Surrogate-model predictions

| crystal | space group | system | functional | remark | result |
|---|---|---|---|---|---|
| monoclinic HfO2 | P21/c | complex of the O monovacancy and Be occupying one Hf site at nearest-neighbour separation | estimated HSE06 | - | binding energy (positive if they attract) (Be_Hf(0) + v_O(+2) → Be_Hf–v_O(+2)) 1.67 eV |
| bixbyite In2O3 | - | Si at a site normally held by O and a vacancy left by a missing O atom on neighbouring sites | ML-predicted HSE06 | - | binding energy associated with Si_O(+6) + v_O(+2) → Si_O–v_O(+8) -2.66 eV |
| monoclinic ZrO2 | - | substitutional hafnium on the zirconium sublattice beside substitutional barium on the zirconium sublattice | surrogate HSE06 | - | binding energy for all-neutral constituents 0.04 eV |
| β-Ga<sub>2</sub>O<sub>3</sub> | - | interstitial vanadium diffusion, q = +5 | surrogate HSE06 | - | migration barrier 1.14 eV |
| wurtzite AlN | P63mc | nearest-neighbor pair of Hf replacing an Al atom and As in place of one N atom | estimated HSE06 | shallow levels aren't counted | (0/-1) level measured from the valence band maximum 5.12 eV |
| α-Al2O3 | - | Ag on Al's site next to Zr on Al's site | ML-estimated HSE06 | shallow levels aren't counted | energy of the -1/-2 transition below the conduction band bottom 1.07 eV |
| α-quartz SiO2 | - | Na substituting for Si next to S on the O site | ML-HSE06 | - | binding energy at E_F = mid-gap 3.47 eV |
| 4H-SiC | - | interstitial Fe beside an Al atom occupying a Si site | surrogate HSE06 | - | complex binding energy for total charge -1 0.18 eV |
| rutile GeO2 | - | Fe_i-Ge_i pair | estimated HSE06 | shallow levels aren't counted | +6/+5 thermodynamic level (from VBM) 1.23 eV |
| wurtzite GaN | P63mc | chlorine on the nitrogen site beside boron on the gallium site | ML-HSE06 | - | binding energy (positive if they attract) (Fermi level at the conduction band's bottom) 1.26 eV |
| Si | Fd-3m | C interstitial, q = -2, diamond-cubic | estimated r2SCAN | - | diffusion barrier 0.62 eV |
| SiGe, ordered as zinc blende (the real alloy is random) | - | one Se atom in place of a host Ge atom immediately neighbouring the Ni interstitial | surrogate HSE06 | - | binding energy (Fermi level at the valence band's top) -0.03 eV |